# Output of a DFT surrogate for real and hypothetical materials (not first-principles results)

[ML-DFT (r2SCAN)] tetragonal LaCuNb2O7 (lanthanum copper niobium oxide) (I-4m2), neutral La vacancy defect, La-rich: defect formation energy = 7.89 eV